Surrogate-model predictions

ML-HSE06 predicts that a nearest-neighbor pair of an O atom at an interstitial site and W replacing a Hf atom in polar orthorhombic HfO2 has a binding energy for W_Hf(-4) + O_i(-2) → W_Hf–O_i(-6) of -0.12 eV.
ML-estimated HSE06 predicts that the Re_Mg-N_i complex in rock-salt MgO has a pair binding energy (Re_Mg(-1) + N_i(-1) → Re_Mg–N_i(-2)) of 0.47 eV.
estimated HSE06 gives a nearest-neighbor pair of Si substituting for O and P replacing a Si atom in α-quartz SiO2 (remark: shallow levels aren't counted) a transition level above valence band (+3/+1) of 1.53 eV.
ML-predicted HSE06 predicts that one O atom in place of a host Sn atom directly beside the Mg-on-Sn substitution in litharge-type SnO has a binding energy (positive if they attract) (Mg_Sn(0) + O_Sn(0) → Mg_Sn–O_Sn(0)) of 0.46 eV.
ML-predicted r2SCAN predicts that Sr_Si with a neighbouring V_Si in CoSi2 (fluorite-type) has a migration barrier of 2.44 eV.
ML-estimated r2SCAN gives migration of interstitial Cu in CdTe [F-43m] (zinc-blende, charge +2) a diffusion barrier of 0.42 eV.
ML-predicted HSE06 predicts that interstitial Cr next to interstitial Fe in silicon (remark: shallow levels aren't counted) has a transition level above valence band (+1/0) of 1.03 eV.
surrogate HSE06 predicts that the N_i defect directly beside one Sc atom in place of a host Mo atom in 2H-MoS2 has an association energy for Sc_Mo(-1) + N_i(+1) → Sc_Mo–N_i(0) of 1.14 eV.